Estimates, from a fitted model

ML-estimated energy of formation [eV/atom]:
VBrO2F6: -1.8
YbO3Rh: -2.3
Pd2P: -0.52
V1.2P0.8SbO6: -2.2
EuFI: -3.1
ErAgCs2I6: -1.5
Ni3Ca2O5: -2.1
HNO2: -0.35
Ca2TeH2Cl4: -1.7
TbIO: -3.0
Sn3HfO8: -2.4
KFe(SeO4)2: -1.2
LiBrO3: -0.74
rhombohedral TlHF2 (space group R-3m, no. 166): -1.7
Li2KN: -0.25
Bi1.8Sb0.2Se3: -0.28